Estimated by a model fitted to DFT

Within estimated r²SCAN+rVV10, Pnnm PtGe2(110) on Cmcm YGe3(001) is found to have a work of separation of 1.6 J/m2. YMg(100) with a MoGe2(100) overlayer was studied in estimated r²SCAN+rVV10, where its work of separation equals 3.1 J/m2.